# Estimates from a network trained on simulations for real and hypothetical materials

ML-DFT-r2SCAN run on Y2Cu3Ga4Al (P-4m2, #115) finished: wavelength (dip in reflectance) = 498 nm
ML-r2SCAN+rVV10 run on Sr3Pd4Sb4 (Immm) finished: wavelength (dip in reflectance) = 498 nm
ML-DFT-r2SCAN run on Lu2Tl2GeBiPb2 (P4mm, #99) finished: wavelength (dip in reflectance) = 469 nm
ML-DFT-r2SCAN run on Mg3BiAu2Ga3 (P-62m, #189) finished: wavelength (dip in reflectance) = 521 nm
ML-DFT-r2SCAN run on Sc4FRh3 (P4/mmm, #123) finished: wavelength (dip in reflectance) = 437 nm
ML-DFT-r2SCAN run on Cu2RuGa (P4/mmm, #123) finished: wavelength (dip in reflectance) = 471 nm
ML-DFT-r2SCAN run on CaLaNb4Ni12 (P4_2/mnm, #136) finished: wavelength (dip in reflectance) = 509 nm
ML-DFT-r2SCAN run on Ba3Bi5 (P4/mmm, #123) finished: wavelength (dip in reflectance) = 457 nm